tetragonal ZnNi3HgSe5 [I-4, tetragonal] by ML-HSEsol (remark: without LO-TO splitting) => highest-frequency Γ mode without LO–TO splitting 265 cm⁻¹
CsZn4CuNi3F24 [P6322] by ML-r²SCAN+U (remark: without LO-TO splitting) => highest-frequency Γ mode without LO–TO splitting 642 cm⁻¹
trigonal GeFeTe3 [P-31m, trigonal] by ML-r²SCAN+rVV10 (remark: without LO-TO splitting) => highest-frequency Γ mode without LO–TO splitting 282 cm⁻¹
monoclinic CdSiNiGeO6 [P2_1, monoclinic] by ML-r²SCAN+U (remark: without LO-TO splitting) => highest-frequency Γ mode without LO–TO splitting 872 cm⁻¹